Estimates, from a fitted model

Columns: ML-estimated bulk modulus [GPa]; ML-estimated atomic volume [Å³]; ML-estimated formation enthalpy per atom [eV/at.]; ML-estimated Young's modulus E [GPa]; ML-estimated highest zone-center phonon frequency [THz]
Zn0.96Cu0.03Pb0.0098Sr0.0002CO3, 130, 9.52, -1.67, 133, 44.6
Gd$_{0.6}$Cd$_{0.4}$MnO$_3$, 180, 11.35, -2.49, 178, 19.9
Ta0.9Nb0.1Se3 (P21/m), 49, 21.9, -0.76, 64, 8.54
CoLiSi$_3$, 110, 13.41, -0.30, 178, 13.9
In$_{0.02}$Cr$_{1.98}$O$_3$, 230, 9.65, -2.35, 304, 20.3
C$_3$Na, 39, 14.27, 0.16, 50, 70.1
CI$_5$K$_2$MoO, 15, 33.8, -0.92, 17.3, 29.4
CrFO$_4$S, 60, 11.71, -1.99, 117, 36.9